Estimates for ideal, clean interfaces

Compound & Functional & Remark & Work of separation W$_{sep}$ [J m⁻²] \\
\hline
tetragonal W$_{5}$Si$_{3}$ (110)/triclinic Te$_{3}$SeO$_{8}$ (001) junction & surrogate r2SCAN+rVV10 & this method failed a lab check: work of separation & 3.82 \\
CsCl-type HoHg (100)/tetragonal SnO$_{2}$ (101) junction & surrogate r2SCAN+rVV10 & this method failed a lab check: work of separation & 4.86 \\
cubic LaPb$_{3}$ (111)/tetragonal BaTe$_{2}$ (101) junction & surrogate r2SCAN+rVV10 & this method failed a lab check: work of separation & 1.14 \\
tetragonal TiSb$_{2}$ (112)/β-Ta$_{2}$N (10-10) junction & surrogate r2SCAN+rVV10 & - & 3.22 \\